TiSi2(111) (Fddd) contact to hexagonal CdSe(11-20)
functional: ML-r²SCAN+rVV10 with HSE06 band edges
remark: this method failed a lab check
electron Schottky barrier: -0.05 eV